Estimates, from a fitted model

Columns: ML-estimated enthalpy of formation ΔH_f [eV/atom]; ML-estimated volume per atom [Å³]
monoclinic Np2S5 (space group C2/c, #15), -1.54, 21.0
PoS2, -0.05, 25.9
orthorhombic Th2V2O9 (space group C2221, #20), -3.25, 14.40
NpPd2, -0.65, 18.50
Th3ScBrO10, -3.31, 14.12
ThCe5, -0.06, 33.0
U0.72Ti2.28S6, -1.50, 19.76
PaAl4 (space group I41/amd), -0.28, 19.32
UGeSe4, -0.92, 26.1
Nd2U3InGe8, -0.60, 21.8
CoThO3, -2.93, 12.33
PuAg2, -0.16, 21.7
Y3U2Co3, -0.16, 21.0
AmF3, -4.10, 13.19
Th2SN2, -2.27, 19.08
PaF5 (protactinium(V) fluoride), -3.88, 15.37
UAg2O4, -1.97, 14.49
UCaS4, -1.71, 22.5
PoBrF7, -1.60, 17.43
PuSe3, -1.24, 24.3
Ca3Mo3Se16Th2, -1.14, 26.1
CePaTa4O14, -3.32, 12.97
NpRh2, -0.58, 17.32
NpSO4, -2.34, 14.14